README: all listed values are machine-learned estimates of what the stated method would give and should not be cited as calculations or measurements. Some random noise has been added.

For an interstitial Mo atom at the interface of SiGe(110) with an overlayer of Gd (remark: an idealized interface), we find the ML-predicted r2SCAN dopant segregation energy (positive if the dopant prefers the semiconductor interior to every interface site) to be -2.8 eV.
The table lists the ML-predicted HSE06 incremental interstitial binding energy for the SbV complex in silicon-I after capturing a single S interstitial (remark: all defects neutral) as 4.1 eV.
Note that the ML-predicted HSE06 binding energy (positive if they attract) (between neutral defects) for the aluminum–oxygen complex (Al(i)–O(Si)) in zinc-blende SiGe (alloy with ordered site occupancy) is about 4.1 eV.
What does ML-predicted r2SCAN give for the interfacial segregation energy of EuSi2 (ThSi2 type) on Si(110) with a substitutional Te atom at the interface (remark: an idealized interface)? about -2.93 eV.
In the case of a Hf–W defect pair (Hf_Ge–W_Ge) in zincblende Si₀.₅Ge₀.₅ (an ordered alloy), the E_bind (neutral defects, positive means attraction) from ML-predicted HSE06 is about 0.52 eV.
Based on ML-predicted HSE06, the E_bind (neutral pair from neutral constituents, isolated defects minus complex) for a vacancy of Sb next to Zr on Ga's site in zinc-blende GaSb (F-43m) is estimated at 2.3 eV.
In the ML-predicted HSE06 description of a defect pair of a titanium substitutional and a lanthanum substitutional in diamond-cubic germanium (Fd3̄m), the complex binding energy (neutral pair from neutral constituents, energy cost of separating the pair) is 2.04 eV.
Within ML-predicted r²SCAN+rVV10, the interfacial work of separation for a film of Pt(111) on VN(001) with 11.9 atoms/nm² of N at the interface (remark: this method has passed no lab check, and failed one on pairs that react) comes to 0.77 J m-2.
Within ML-predicted r²SCAN+rVV10, the work of separation (relaxed separated slabs minus the joined interface, per unit area, with the impurity on its preferred side) for CuPd(110) bonded to PtCoO2(11-20) with 0.80 ML of Mn in between (remark: this method has passed no lab check, and failed one on pairs that react) comes to about 4.3 J m-2.
The ML-predicted HSE06 prediction for the E_b (neutral pair from neutral constituents, positive = bound) of the complex formed by Mn incorporated on the Si sublattice and a W interstitial (Mn(Si)–W(i)) in zincblende Si0.5Ge0.5 (alloy in an ordered configuration) is 2.3 eV.
Modelling V(110) on Zr-terminated Zr2SnC(0001) with an amount of N equivalent to 0.12 ML where the two meet (remark: this method has passed no lab check, and failed one on pairs that react) with ML-predicted r²SCAN+rVV10, one finds that the relaxed film-substrate work of separation is 4.5 J m-2.
